# Values estimated by a neural network (not calculations)

a-Ga19S62Se19
functional: ML-r²SCAN+rVV10
remark: a learned potential made the glass
Young's modulus: 18 GPa

amorphous Ga30Te50S20
functional: ML-r²SCAN+rVV10
remark: a learned potential made the glass
Young's modulus: 27 GPa

amorphous In76P11Sn9Mg4 oxide
functional: ML-r²SCAN+rVV10
remark: a learned potential made the glass
Young's modulus: 101 GPa

a-Ca37H63 (density 1.848 g/cm³)
functional: ML-r²SCAN+rVV10
remark: a learned potential made the glass
Young's modulus: 48 GPa

amorphous Co68Ta17B15 alloy
functional: ML-DFT (r2SCAN)
remark: a learned potential made the glass; the modulus is about 15% above a fully relaxed glass's
Young's modulus: 184 GPa

amorphous Ga29Si28Zn24W19 oxide
functional: ML-r²SCAN+rVV10
remark: a learned potential made the glass
Young's modulus: 60 GPa

amorphous 43B2O3-41Ta2O5-16P2O5 (mol%)
functional: ML-r²SCAN+rVV10
remark: a learned potential made the glass
Young's modulus: 64 GPa

a-Hf0.68Lu0.32O1.227N0.409
functional: ML-r²SCAN+rVV10
remark: a learned potential made the glass
Young's modulus: 145 GPa

amorphous Al49Zr38Ni13 oxide
functional: ML-r²SCAN+rVV10
remark: a learned potential made the glass
Young's modulus: 142 GPa

amorphous 84.3SiO2-4.9La2O3-7.6MgO-3.2K2O (mol%)
functional: ML-r²SCAN+rVV10
remark: a learned potential made the glass
Young's modulus: 62 GPa

amorphous Ga62Zn29Sb9 oxide
functional: ML-r²SCAN+rVV10
remark: a learned potential made the glass
Young's modulus: 107 GPa

a-As46Ta25Se24S5
functional: ML-r²SCAN+rVV10
remark: a learned potential made the glass
Young's modulus: 46 GPa

amorphous Ta54Lu32Al14 oxide
functional: ML-r²SCAN+rVV10
remark: a learned potential made the glass
Young's modulus: 105 GPa

amorphous Ta86Al8W6 alloy
functional: ML-DFT (r2SCAN)
remark: a learned potential made the glass; the modulus is about 15% above a fully relaxed glass's
Young's modulus: 148 GPa

amorphous 65.9SiO2-25.9TiO2-8.1Nb2O5 (mol%)
functional: ML-r²SCAN+rVV10
remark: a learned potential made the glass
Young's modulus: 64 GPa

a-Si0.84Al0.11Ca0.05O0.501N0.93
functional: ML-r²SCAN+rVV10
remark: a learned potential made the glass
Young's modulus: 186 GPa

a-Al0.65Zr0.35O0.67N0.67
functional: ML-r²SCAN+rVV10
remark: a learned potential made the glass
Young's modulus: 167 GPa

amorphous 81TeO2-19Ta2O5 (mol%)
functional: ML-r²SCAN+rVV10
remark: a learned potential made the glass
Young's modulus: 59 GPa

amorphous Ge4S64Te32
functional: ML-r²SCAN+rVV10
remark: a learned potential made the glass
Young's modulus: 14 GPa

a-Si28Te27Se35Ge10
functional: ML-r²SCAN+rVV10
remark: a learned potential made the glass
Young's modulus: 16 GPa

a-Sb44Te32S24
functional: ML-r²SCAN+rVV10
remark: a learned potential made the glass
Young's modulus: 21 GPa

amorphous 56Ta2O5-23Nb2O5-21La2O3 (mol%)
functional: ML-r²SCAN+rVV10
remark: a learned potential made the glass
Young's modulus: 81 GPa

a-Si95C5 (density 2.122 g/cm³)
functional: ML-r²SCAN+rVV10
remark: a learned potential made the glass
Young's modulus: 108 GPa

amorphous Sn83Al17 oxide
functional: ML-r²SCAN+rVV10
remark: a learned potential made the glass
Young's modulus: 136 GPa

amorphous W81Cu19 alloy
functional: ML-DFT (r2SCAN)
remark: a learned potential made the glass; the modulus is about 15% above a fully relaxed glass's
Young's modulus: 202 GPa

a-Ge32As7Se54S7
functional: ML-r²SCAN+rVV10
remark: a learned potential made the glass
Young's modulus: 19 GPa

a-Sb9Te91
functional: ML-r²SCAN+rVV10
remark: a learned potential made the glass
Young's modulus: 20 GPa

a-Sb60As4Se36
functional: ML-r²SCAN+rVV10
remark: a learned potential made the glass
Young's modulus: 26 GPa

amorphous Hf64Ta26Ti10 oxide
functional: ML-r²SCAN+rVV10
remark: a learned potential made the glass
Young's modulus: 132 GPa

amorphous 47.9MgO-19.8In2O3-19.2SnO2-13.2HfO2 (mol%)
functional: ML-r²SCAN+rVV10
remark: a learned potential made the glass
Young's modulus: 125 GPa

amorphous 61.5TiO2-18.3Ta2O5-20.1ZrO2 (mol%)
functional: ML-r²SCAN+rVV10
remark: a learned potential made the glass
Young's modulus: 112 GPa

amorphous 68Sc2O3-32In2O3 (mol%)
functional: ML-r²SCAN+rVV10
remark: a learned potential made the glass
Young's modulus: 128 GPa